These calculated values have been blurred a little, so none is exact

crystal & symmetry & case & theory & remark & result \\
\hline
Y2O3 & Ia-3 & H migration by the interstitial mechanism, bixbyite, charge +1 & approximate r2SCAN & - & migration barrier (in all three dimensions) 0.92 eV \\
bixbyite In2O3 & - & Si_In substitution beside Si substituting for In & approximate HSE06 & - & equilibrium binding energy at mid-gap 0.61 eV \\
diamond & - & Al atom occupying a C site paired with P replacing a C atom & approximate HSE06 & - & energy released by the reaction Al_C(-1) + P_C(+1) → Al_C–P_C(0) -0.83 eV \\
monoclinic HfO2 & - & 1NN complex of Nb at a site normally held by Hf with the Ba_Hf substitutional defect & approximate HSE06 & the host may rearrange around Ba_Hf–Nb_Hf(+2); a lower state of Ba_Hf–Nb_Hf(+2) may be missing; the host may rearrange around Ba_Hf(+1); a lower state of Ba_Hf(+1) may be missing & binding energy (positive if they attract) (Ba_Hf(+1) + Nb_Hf(+1) → Ba_Hf–Nb_Hf(+2)) 0.08 eV \\
Rh & - & substitutional Co on the Rh sublattice diffusing with a Rh vacancy, fcc & approximate r2SCAN & - & energy barrier for diffusion (excluding formation) (in all three dimensions) 1.77 eV \\
rutile SnO2 & - & N_O-Zn_Sn complex & approximate HSE06 & N_O(+4) may not be converged; the host may rearrange around N_O(+4) & energy gain upon N_O(+4) + Zn_Sn(-1) → N_O–Zn_Sn(+3) 6.57 eV \\
wurtzite GaN & - & 1NN complex of the Be-on-Ga substitution with the As-on-N substitution & approximate HSE06 & As_N–Be_Ga can rearrange into a lower defect & binding energy (attraction positive) for As_N(0) + Be_Ga(0) → As_N–Be_Ga(0) 1.16 eV \\
zircon, ZrSiO4 & - & N on O's site & approximate HSE06 & - & depth of the +2/+1 level below the CBM 4.81 eV \\
monoclinic Ga2O3 & - & complex of the Zr_Ga substitutional defect and Li substituting for Ga at nearest-neighbour separation & approximate HSE06 & - & neutral-state association energy 4.02 eV \\
InGaZnO4 & P2/m & Zn replacing a Ga atom paired with a Ga vacancy, an ordered alloy & approximate HSE06 & the host may rearrange around Zn_Ga–v_Ga(0); the host may rearrange around Zn_Ga–v_Ga(-1) & 0/-1 level relative to the VBM 2.08 eV \\
diamond cubic Si & - & nearest-neighbor pair of an O atom at an interstitial site and S replacing a Si atom & approximate HSE06 & - & binding energy of the pair in charge state +2 0.39 eV \\
CaF2 & Fm-3m & interstitial Ru atom in charge state +1, fluorite-type, unpaired electrons: 3 & approximate r2SCAN & 1 of the search's elastic bands or relaxations gave no result, which could hide a lower path; r2SCAN's barrier changed by -0.36 eV from the smaller supercell to the larger, so it may not be converged in the cell's size & energy barrier for diffusion (excluding formation) (in all three dimensions) 2.84 eV \\
α-quartz SiO2 & - & Hf on Si's site next to Hf on Si's site & approximate HSE06 & - & binding energy in the neutral charge state -0.64 eV \\
wurtzite AlN & P63mc & extra H atom between lattice sites and the C_N substitutional defect on neighbouring sites & approximate HSE06 & - & binding energy (positive if they attract) (C_N(-1) + H_i(+1) → C_N–H_i(0)) 1.69 eV \\
rhombohedral LaAlO3 & R-3c & first-neighbour pair formed by a single Al vacancy and the O monovacancy & approximate HSE06 & the host may rearrange around v_Al–v_O(+1) & E(+1/-1) − E_VBM 1.63 eV \\
4H-SiC & - & Cl-on-C substitution and Ti on the Si sublattice on neighbouring sites & approximate HSE06 & - & binding energy with the Fermi level at the valence band's top 0.97 eV \\
monoclinic ZrO2 & - & La-on-Zr substitution as a nearest neighbour of Nb on the Zr sublattice & approximate HSE06 & - & transition level above valence band (+1/0) 0.55 eV \\
zinc-blende ZnSe & - & Al occupying one Zn site with one Al atom in place of a host Zn atom as its nearest neighbour & approximate HSE06 & - & binding energy (positive if they attract) (between neutral defects) -0.52 eV \\
β-Si3N4 & - & P on the Si sublattice and one O atom in an interstitial position side by side & approximate HSE06 & the host may rearrange around P_Si–O_i(-3) & location of ε(-1/-3) above the valence band edge 4.98 eV \\
YF3 & Pnma & Sn migration by the interstitial mechanism, orthorhombic, charge 0 & approximate HSE06 & - & kinetic barrier to long-range diffusion (along [0 1 0]) 0.36 eV \\
bixbyite Sc2O3 & - & Zn substituting Sc and migrating via a Sc vacancy in the -4 charge state & approximate r2SCAN & The guest and the vacancy have formal charges of one sign, so they may repel, and be kept together only by the definition & hopping barrier for long-range diffusion (in all three dimensions) 1.65 eV \\
GaAs & F-43m & -1 state of interstitially diffusing Br, zinc-blende & approximate r2SCAN & - & hopping barrier for long-range diffusion (in all three dimensions) 0.59 eV \\
La2O3 & P-3m1 & interstitial Na in the +1 charge state, hexagonal & approximate r2SCAN & - & migration barrier (within the (0 0 1) plane) 1.56 eV \\
α-Al2O3 & - & nearest-neighbor pair of substitutional hafnium on the aluminum sublattice and carbon substituting for oxygen & approximate HSE06 & - & pair binding energy (C_O(0) + Hf_Al(+1) → C_O–Hf_Al(+1)) 0.42 eV \\
germanium & - & vacancy on the Ge site beside a B_Ge substitution & approximate HSE06 & - & transition level for -2/-3 relative to the VBM 0.56 eV \\
InP & - & Se_P with a neighbouring V_P, q = +2, zinc-blende & approximate HSE06 & The guest and the vacancy have formal charges of one sign, so they may repel, and be kept together only by the definition & migration energy (in all three dimensions) 2.33 eV \\
hafnon (HfSiO4) & - & nearest-neighbor pair of a vacancy on the hafnium site and silicon substituting for hafnium & approximate HSE06 & the host may rearrange around Si_Hf–v_Hf(+3); the host may rearrange around Si_Hf–v_Hf(+2) & transition level above valence band (+3/+2) 0.67 eV \\
quartz-type GeO2 & - & Cl(O) diffusing via V(O), q = +1 & approximate r2SCAN & - & kinetic barrier to long-range diffusion (along [0 0 1]) 3.38 eV \\